A fitted model's guesses.

[ML-DFT-HSE06] rhombohedral SrIn2P2 in R-3m, No. 166, (0001) slab, from the bulk band edges: valence band maximum below the vacuum level = 4.6 eV
[ML-DFT-HSE06] MgTiN2 in R-3m, (11-26) surface, from the bulk band edges: valence band maximum below the vacuum level = 4.6 eV
[ML-DFT-r2SCAN] monoclinic RbMgAlP2 in P2/c, No. 13, (311) slab, from the bulk band edges: valence band maximum below the vacuum level = 4.1 eV
[ML-DFT-HSE06] rhombohedral BaNi2(PO4)2 in R-3, No. 148, (01-12) slab, from the bulk band edges: valence band maximum below the vacuum level = 7.6 eV
[ML-r2SCAN+rVV10] triclinic ScTeS in P-1, No. 2, (001) slab, from the bulk band edges: valence band maximum below the vacuum level = 5.4 eV
[ML-DFT-HSE06] Sr7PdSn8F48 in Fm-3m, (111) surface, from the bulk band edges: valence band maximum below the vacuum level = 9.3 eV
[ML-DFT-HSE06] tetragonal Ba4O3S in I-42m, No. 121, (102) slab, from the bulk band edges: valence band maximum below the vacuum level = 3.8 eV
[ML-DFT-r2SCAN] Sr3Mg2Cu2P4 in P-3m1, (10-12) surface, from the bulk band edges: valence band maximum below the vacuum level = 3.0 eV